Machine-learning estimates, not calculations

* crystalline InGaZnO4, with Ga and Zn ordered in rows, O_i defect with one La atom in place of a host Zn atom as its nearest neighbour: surrogate HSE06 binding energy for E_F pinned at the valence band's top -0.34 eV
* rock-salt TiN, Ba on N moving with a neighbouring V_N: ML-r2SCAN migration barrier 3.97 eV
* monoclinic HfO2 [P21/c], substitutional N on the O site in the first coordination shell of one K atom in place of a host Hf atom: ML-predicted HSE06 binding energy of the +4 complex 3.17 eV
* bixbyite Sc2O3, Se occupying one O site directly beside one C atom in place of a host O atom: estimated HSE06 binding energy (positive if they attract) (C_O(+2) + Se_O(0) → C_O–Se_O(+2)) 1.43 eV